ML-r2SCAN+rVV10 predicts that non-crystalline In$_{0.4}$Sn$_{0.34}$Ba$_{0.15}$W$_{0.11}$O$_{1.76}$ (remark: a learned potential made the glass) has a mass density of 6.51 g/cc.
an ML model of a learned potential predicts that non-crystalline Te$_{0.61}$Se$_{0.2}$Ge$_{0.12}$As$_{0.07}$ has a mass density of 5.15 g/cc.
ML-r2SCAN meta-GGA gives non-crystalline Ta$_{0.49}$Zn$_{0.41}$Ti$_{0.1}$O$_{1.84}$ (remark: a learned potential made the glass) a static k value of 18.3.
ML-r2SCAN and r2SCAN+rVV10 gives the indium silver gold sulfide In$_5$Ag$_2$Au$_5$S$_{16}$ in P$\bar{4}$2m an ε(0) of 9.9.